Learned estimates of DFT results for possibly hypothetical materials (not simulated directly):

According to an ML model of a dielectric-dependent hybrid + spin-orbit coupling, the interface of CaZrO3 with SrZr0.75Ti0.25O3, coherently strained to (001)-oriented NaNbO3 (remark: this method failed a lab check) has an electron barrier from the first layer into the second of -1.28 eV. According to ML-r2SCAN+U+rVV10, K2UI2Br4 in C2/m has a formation energy of -1.66 eV/atom. According to ML-r²SCAN, orthorhombic ScLiGe(201) surface in Pnma has a work function of 3.42 eV. According to ML-r2SCAN+U, Nd3BiBe8O20 in C2/c has a formation energy of -2.63 eV/atom. According to ML-r²SCAN, the amorphous SiO2/HfO2 interface modified by an oxide layer of 75 at.% Po and 25 at.% Nb on a cation basis (remark: a learned potential made the glass; this method failed a lab check; the HfO2 is largely crystalline) has a threshold shift of -0.855 V. At the ML-PBE0 level, monoclinic Ga2Si2O7 in C2/m shows an electronic permittivity of 3.07. According to ML-r2SCAN+rVV10, CsTlP in C2/m has a mean electron effective mass of 0.42 m_e. According to ML-r2SCAN+rVV10, non-crystalline Se87Sb11Zn2 (remark: a learned potential made the glass) has a density of 4.51 g/cm³.